Machine-learning estimates, not calculations

| Formula | Symmetry | System | Method | Result |
|---|---|---|---|---|
| wurtzite GaN | - | substitutional Se on the N site and the Mn_Ga substitutional defect on neighbouring sites | estimated HSE06 | binding energy (positive if they attract) (Fermi level at the valence band's top) -0.41 eV |
| alpha-Al2O3 | R-3c | F_O-P_Al pair | ML-HSE06 | binding energy when E_F lies at the conduction band's bottom 3.1 eV |
| ferroelectric orthorhombic HfO2 | - | C_Hf-Na_Hf pair | surrogate HSE06 | pair binding energy for a Fermi level at mid-gap 1.03 eV |
| α-quartz SiO2 | - | C_Si-Fe_Si pair | ML-HSE06 | binding energy (positive if they attract) (C_Si(0) + Fe_Si(0) → C_Si–Fe_Si(0)) 0.69 eV |
| monoclinic ZrO2 | - | In_Zr-Sr_Zr complex | ML-estimated HSE06 | Fermi-level-dependent binding energy at mid-gap -0.23 eV |
| c-Si | - | P occupying one Si site as a nearest neighbour of the Fe_i defect | estimated HSE06 | binding energy (positive if they attract) (P_Si(+1) + Fe_i(0) → P_Si–Fe_i(+1)) -0.01 eV |
| HfZrO4 | Pc | B_Hf-O_i complex, an ordered alloy | ML-estimated HSE06 | energy lowering upon pairing, B_Hf(-1) + O_i(0) → B_Hf–O_i(-1) 0.91 eV |
| 4H-SiC | - | Cu_i defect immediately neighbouring an interstitial C atom | ML-predicted HSE06 | binding energy of the pair in charge state -1 2.56 eV |
| wurtzite ZnO | - | As_Zn-C_i complex | ML-HSE06 | energy gain upon As_Zn(+2) + C_i(+1) → As_Zn–C_i(+3) 0.05 eV |